Approximate values from a learned model for real and hypothetical materials (not first-principles results)

- HfSeO4 (space group P-3): ML-r²SCAN+U K 26 GPa
- La2NiRh4Sb3 (space group P-4m2): ML-r2SCAN K 128 GPa
- Ba3Sr4CaPd4Pt4 (space group Amm2): ML-r2SCAN K 50 GPa
- W4Mo3 (space group Pbcm): ML-r2SCAN K 302 GPa
- BaAu2Sb (space group Pmmn): ML-r²SCAN+rVV10 K 53 GPa
- CoNi4Pt5 (space group P4/mmm): ML-r2SCAN K 235 GPa
- Y3Nb2B9Os2Ru6 (space group Cmcm): ML-r2SCAN K 240 GPa
- Y4Hf2Al7Co2Ni9 (space group P1): ML-r2SCAN K 124 GPa